compound; functional; remark; material density [g/cm³]
non-crystalline Co-B-W (32 at.% B and 6 at.% W, balance Co); ML-DFT-r2SCAN; a learned potential made the glass; 9.1
As-Zr-Te-S glass (39 at.% Zr, 14 at.% Te and 6 at.% S, balance As); ML-r²SCAN+rVV10; a learned potential made the glass; 5.8
Se-Ge-Sb glass (13 at.% Ge and 11 at.% Sb, balance Se); ML-r²SCAN+rVV10; a learned potential made the glass; 4.5
Ca-Zr-N glass (25 at.% Zr and 13 at.% N, balance Ca); ML-DFT-r2SCAN; a learned potential made the glass; 2.5
silicon phosphorus zirconium oxide glass (Si0.72P0.18Zr0.1O2.09); ML-r²SCAN+rVV10; a learned potential made the glass; 2.5
Si29.1Al7.9Sr2.4O37.7N23.1 glass; ML-r²SCAN+rVV10; a learned potential made the glass; 2.9
amorphous Te79S21 oxide; ML-r²SCAN+rVV10; a learned potential made the glass; 5.1
amorphous Al38B32La30 oxynitride with 20% N; ML-r²SCAN+rVV10; a learned potential made the glass; 4.2
gallium indium tantalum tin oxide glass (Ga0.48In0.32Ta0.12Sn0.08O1.66); ML-r²SCAN+rVV10; a learned potential made the glass; 6.4
amorphous Al37Nb30Hf20Ta13 oxide; ML-r²SCAN+rVV10; a learned potential made the glass; 5.6
lanthanum potassium phosphorus oxide glass (La0.49K0.34P0.17O1.33); ML-r²SCAN+rVV10; a learned potential made the glass; 4.8
hafnium boron silicon oxide glass (Hf0.44B0.31Si0.25O1.845); ML-r²SCAN+rVV10; a learned potential made the glass; 5.4
Se-Ge-Si-Sb glass (25 at.% Ge, 19 at.% Si and 16 at.% Sb, balance Se); ML-r²SCAN+rVV10; a learned potential made the glass; 4.4
non-crystalline Fe-B-Ta (22 at.% B and 7 at.% Ta, balance Fe); ML-DFT-r2SCAN; a learned potential made the glass; 8.4
La-Ti-Al-O glass (cation ratio La:Ti:Al = 87:9:4); ML-r²SCAN+rVV10; a learned potential made the glass; 6.0
Ta-Ba-O glass (cation ratio Ta:Ba = 88:12); ML-r²SCAN+rVV10; a learned potential made the glass; 7.4
aluminum calcium oxide glass (Al0.63Ca0.37O1.315); ML-r²SCAN+rVV10; a learned potential made the glass; 2.9
titanium germanium tantalum oxide glass (Ti0.66Ge0.24Ta0.1O2.05); ML-r²SCAN+rVV10; a learned potential made the glass; 4.4
Zr-Ga-O glass (cation ratio Zr:Ga = 94:6); ML-r²SCAN+rVV10; a learned potential made the glass; 5.5
amorphous As78Ga22 oxide; ML-r²SCAN+rVV10; a learned potential made the glass; 4.1
amorphous Ga43Si40Te17 oxide; ML-r²SCAN+rVV10; a learned potential made the glass; 3.8
silicon tungsten oxide glass (Si0.64W0.36O2.36); ML-r²SCAN+rVV10; a learned potential made the glass; 3.6
amorphous Hf47Al42Zr11 oxide; ML-r²SCAN+rVV10; a learned potential made the glass; 6.9
non-crystalline Ti-Zr-Al (24 at.% Zr and 19 at.% Al, balance Ti); ML-DFT-r2SCAN; a learned potential made the glass; 4.9
Te-Se-Ga glass (34 at.% Se and 23 at.% Ga, balance Te); ML-r²SCAN+rVV10; a learned potential made the glass; 5.2
amorphous Zr90Ti10 oxide; ML-r²SCAN+rVV10; a learned potential made the glass; 5.4
non-crystalline Ni-Ta (18 at.% Ta, balance Ni); ML-DFT-r2SCAN; a learned potential made the glass; 11.4
amorphous La24.8Hf11.4Pb1.9O61.9; ML-r²SCAN+rVV10; a learned potential made the glass; 7.3
aluminum silicon zinc oxide glass (Al0.59Si0.21Zn0.2O1.505); ML-r²SCAN+rVV10; a learned potential made the glass; 3.3
indium gallium aluminum zinc oxide glass (In0.45Ga0.44Al0.06Zn0.05O1.475); ML-r²SCAN+rVV10; a learned potential made the glass; 5.9
hafnium scandium oxide glass (Hf0.63Sc0.37O1.815); ML-r²SCAN+rVV10; a learned potential made the glass; 7.7
Hf-Zr-Al-O glass (cation ratio Hf:Zr:Al = 79:19:2); ML-r²SCAN+rVV10; a learned potential made the glass; 8.7